Compound, Functional, Remark, Effective work function [eV]
crystalline Ru3TaC4 gate on a-HfO2, ML-r2SCAN, a learned potential made the glass; this method failed a lab check, 4.4
PtZn on amorphous Al2O3, ML-r2SCAN, a learned potential made the glass; this method failed a lab check, 4.3
"crystalline TaTc gate on a-Al2O3, interfacial oxygen 2 nm⁻²", ML-r2SCAN, a learned potential made the glass; this method failed a lab check, 4.2
largely disordered PbY on amorphous HfO2 with 2 O/nm² between them, ML-r2SCAN, a learned potential made the glass; this method failed a lab check, 3.5
"Sb3Bi gate on a-Al2O3, interfacial oxygen 4.5 nm⁻²", ML-r2SCAN, a learned potential made the glass; this method failed a lab check, 5.0
GaBi gate on a-ZrO2, ML-r2SCAN, a learned potential made the glass; this method failed a lab check, 4.1
MoSi on amorphous HfSiO4, ML-r2SCAN, a learned potential made the glass; this method failed a lab check, 4.4
"IrGa gate on a-HfSiO4, interfacial oxygen 4.5 nm⁻²", ML-r2SCAN, a learned potential made the glass; this method failed a lab check, 5.2
largely disordered Zr3Rh gate on a-SiO2, ML-r2SCAN, a learned potential made the glass; this method failed a lab check, 3.6
"crystalline TaTiC2 gate on a-HfO2, interfacial oxygen 2 nm⁻²", ML-r2SCAN, a learned potential made the glass; this method failed a lab check, 5.3
CdTi gate on a-ZrO2, ML-r2SCAN, a learned potential made the glass; this method failed a lab check, 3.7
crystalline TiLaN2 gate on a-Al2O3, ML-r2SCAN, a learned potential made the glass; this method failed a lab check, 3.2
crystalline HfMoC2 gate on a-Al2O3, ML-r2SCAN, a learned potential made the glass; this method failed a lab check, 3.9
GaNb gate on a-ZrO2, ML-r2SCAN, a learned potential made the glass; this method failed a lab check, 4.1
Tl3W gate on a-ZrO2, ML-r2SCAN, a learned potential made the glass; this method failed a lab check, 3.9
Co3Os gate on a-Al2O3, ML-r2SCAN, a learned potential made the glass; this method failed a lab check, 4.5